Estimates for ideal, clean interfaces

Within ML-estimated r²SCAN+rVV10, a film of hexagonal NbN(10-11) on LiI(100) (remark: this method failed a lab check: work of separation) is found to have a work of separation of 0.92 J/m².
Within ML-estimated r²SCAN+rVV10, Fm-3m TbTe(100) on I41/amd HfSiO4(110) (remark: this method failed a lab check: work of separation) is found to have a work of separation of 0.61 J/m².
Within ML-estimated r²SCAN+rVV10, a film of SrTl(100) on NaF(100) (remark: this method failed a lab check: work of separation) is found to have a work of separation of 0.35 J/m².
a film of Ti2AlN(0001) on Ac2O3(0001) was studied in ML-estimated r²SCAN+rVV10 (remark: this method failed a lab check: work of separation), where its work of separation equals 1.7 J/m².
Within ML-estimated r²SCAN+rVV10, Cmcm CaPtO3(010) on I41/amd YVO4(100) is found to have a work of separation of 1.18 J/m².
Within ML-estimated r²SCAN+rVV10, a film of RhTe(10-11) on Hf5Si3(0001) is found to have a work of separation of 3.75 J/m².
a film of NdCd(100) on Na2PtO2(011) was studied in ML-estimated r²SCAN+rVV10 (remark: this method failed a lab check: work of separation), where its work of separation equals 1.2 J/m².
Within ML-estimated r²SCAN+rVV10, a film of SrMg(111) on rhombohedral LaAlO3(0001) (remark: this method failed a lab check: work of separation) is found to have a work of separation of 1.02 J/m².
Within ML-estimated r²SCAN+rVV10, F-43m InP(110) on Fm-3m RbI(110) is found to have a work of separation of 0.32 J/m².
Within ML-estimated r²SCAN+rVV10, a film of perovskite CaSnO3(001) on TbNiSb(110) is found to have a work of separation of 2.04 J/m².
a film of SrSn(111) on Ti(0001) was studied in ML-estimated r²SCAN+rVV10, where its work of separation equals 2.18 J/m².
Within ML-estimated r²SCAN+rVV10, a film of NdPt2(110) on LaBi(100) is found to have a work of separation of 1.9 J/m².
Within ML-estimated r²SCAN+rVV10, a film of Ni3S2(10-11) on YSb(100) is found to have a work of separation of 1.08 J/m².
a film of Ti2AlC(0001) on Ba2CaWO6(101) was studied in ML-estimated r²SCAN+rVV10 (remark: this method failed a lab check: work of separation), where its work of separation equals 1.68 J/m².
Within ML-estimated r²SCAN+rVV10, P21/m NbSe3(001) on I4/m Ti4O5(101) is found to have a work of separation of 2.55 J/m².
a film of RbHoS2(10-14) on InGaSb2(100) [zincblende (110)] was studied in ML-estimated r²SCAN+rVV10, where its work of separation equals 0.43 J/m².